- Gd2AuAl6Si4 (space group R-3m): ML-DFT-r2SCAN characteristic Debye temperature Θ 390 K
- Hf4Zr2Sn3S9O6 (space group P1): ML-r2SCAN+rVV10 characteristic Debye temperature Θ 285 K
- RuRh3B (space group Pm-3m): ML-DFT-r2SCAN characteristic Debye temperature Θ 474 K
- Pb2YHfO6 (space group Fm-3m): ML-DFT-r2SCAN characteristic Debye temperature Θ 356 K